Estimates for ideal, clean interfaces

{"formula": "tetragonal MnIr(112)/trigonal SrMg2As2(0001) interface", "xc": "ML-predicted r²SCAN+rVV10", "remark": "this method failed a lab check: work of separation", "work of separation [J/m²]": 2.28}
{"formula": "orthorhombic Ag2O3(010)/rhombohedral ZnTiO3(10-14) interface", "xc": "ML-predicted r²SCAN+rVV10", "work of separation [J/m²]": 1.42}
{"formula": "monoclinic TaSe3(001)/orthorhombic NdBO3(101) interface", "xc": "ML-predicted r²SCAN+rVV10", "remark": "this method failed a lab check: work of separation", "work of separation [J/m²]": 0.51}
{"formula": "rhombohedral Bi2Se3(0001)/trigonal SrZn2P2(0001) interface", "xc": "ML-predicted r²SCAN+rVV10", "work of separation [J/m²]": 0.52}
{"formula": "cubic YIr2(110)/tetragonal CaMoO4(001) interface", "xc": "ML-predicted r²SCAN+rVV10", "remark": "this method failed a lab check: work of separation", "work of separation [J/m²]": 1.52}
{"formula": "P-3m1 BaMg2Bi2(0001) on Cmmm CdUO4(010)", "xc": "ML-predicted r²SCAN+rVV10", "work of separation [J/m²]": 0.93}
{"formula": "interface between Sr(111) and V-terminated V3Si(111)", "xc": "ML-predicted r²SCAN+rVV10", "remark": "this method has passed no lab check, and failed one on pairs that react", "work of separation [J/m²]": 1.66}
{"formula": "P-3m1 Pr2O3(01-11) on I4/mmm Bi2O2Te(101)", "xc": "ML-predicted r²SCAN+rVV10", "work of separation [J/m²]": 1.11}
{"formula": "Pnma PtSi(011) on Fm-3m RbI(110)", "xc": "ML-predicted r²SCAN+rVV10", "remark": "this method failed a lab check: work of separation", "work of separation [J/m²]": 0.45}
{"formula": "P63/mmc PtSb(10-10) on P-3m1 SnSe2(0001)", "xc": "ML-predicted r²SCAN+rVV10", "remark": "this method failed a lab check: work of separation", "work of separation [J/m²]": 0.3}
{"formula": "Cmcm HfSi2(021) on Pm-3m TmMg(110)", "xc": "ML-predicted r²SCAN+rVV10", "work of separation [J/m²]": 2.96}
{"formula": "trigonal Ni2In3(01-11)/cubic FeRh(100) interface", "xc": "ML-predicted r²SCAN+rVV10", "work of separation [J/m²]": 3.58}